Neural-network predictions (not calculations).

Calculations on Al0.0625In0.9375P/Al0.9375In0.0625Sb on GaSb(001) with ML-HSE06 + SOC (remark: this method failed a lab check) yield a valence band discontinuity ΔE_v (positive if higher in In0.9375Al0.0625P) of -0.52 eV. Calculations on In0.75Al0.0625Ga0.1875As/Hg0.5Cd0.5Se0.625Te0.375 on CdS0.4375Te0.5625(001) with ML-HSE06 + SOC (remark: this method failed a lab check) yield a valence band discontinuity ΔE_v (positive if higher in In0.75Al0.0625Ga0.1875As) of 0.18 eV.